These notes report only estimates from a machine-learned model of what the named methods would give, not calculations or measurements. Some random noise has been added.

Method: ML-predicted r2SCAN meta-GGA; property: segregation energy (negative when the best interface site is more stable than a site inside the semiconductor); structure: bismuth on a host lattice site at the SiGe(001) face beneath a layer of Cr3Ge (A15) (remark: an idealized interface); value: -1.3 eV.
Method: ML-predicted r2SCAN meta-GGA; property: segregation energy (energy change on moving the dopant from inside the semiconductor to its most stable interface site); structure: a single phosphorus atom replacing Si placed at the Au (fcc)-on-Si(111) interface (remark: an idealized interface); value: -1.11 eV.
[ML-predicted r2SCAN meta-GGA] The segregation energy for the MoIr3/SiGe(001) interface with bismuth at a site normally held by Si (remark: an idealized interface) is -1.3 eV.
Density functional theory with ML-predicted r2SCAN meta-GGA puts the segregation energy (minimum dopant energy over interface sites minus its energy within the semiconductor) for a single hydrogen interstitial located at the Si(001)/Mo boundary (remark: an idealized interface) at about -0.8 eV.
For the segregation energy per atom (most stable interface position minus a position inside the semiconductor) of substitutional beryllium at the LaZn4/Si(001) interface (remark: an idealized interface), ML-predicted r2SCAN meta-GGA yields about -1.62 eV.
At the ML-predicted r2SCAN meta-GGA level, the segregation energy per atom (most stable interface position minus a position inside the semiconductor) for beryllium substituting for Si at the SiGe3(001) face beneath a layer of ZrO1.71N0.19 (remark: an idealized interface; a learned potential made the glass) is -0.7 eV.
The ML-predicted r2SCAN meta-GGA functional places the segregation energy per atom (most stable interface position minus a position inside the semiconductor) for a substitutional phosphorus atom at the interface of Si(111) with an overlayer of CuZn (remark: an idealized interface) at -1.0 eV.
We consider Ho0.7Si0.3O1.41N0.16 on Ge(001) with fluorine at an interstitial site at the interface (remark: an idealized interface; a learned potential made the glass), for which the ML-predicted r2SCAN meta-GGA bulk-to-interface segregation energy is about -2.4 eV.
ML-predicted r2SCAN meta-GGA | a single ruthenium interstitial at the boundary between Ge(110) and a film of Mo3Ge (remark: an idealized interface) | dopant segregation energy | -2.1 eV
Estimated segregation energy for the Nb_i defect in the interfacial region of V3Pd/Si(111) (remark: an idealized interface) (ML-predicted r2SCAN meta-GGA): -3.1 eV.
The value we adopt for the ML-predicted r2SCAN meta-GGA segregation energy (best interface site versus semiconductor bulk, negative values favour pile-up) of an extra tungsten atom between lattice sites at the interface that Ge(001) forms with TiO2 (remark: an idealized interface; a learned potential made the glass) is about -2.72 eV.
For interstitial vanadium at the SiGe(001) face beneath a layer of LaSi2 (remark: an idealized interface), the ML-predicted r2SCAN meta-GGA dopant segregation energy (best interface site relative to the semiconductor interior, negative if the interface is preferred) is about -1.53 eV.
Note on an extra vanadium atom between lattice sites in the interfacial region of Ba (bcc)/Si(001) (remark: an idealized interface): interfacial dopant segregation energy with ML-predicted r2SCAN meta-GGA is -1.0 eV.
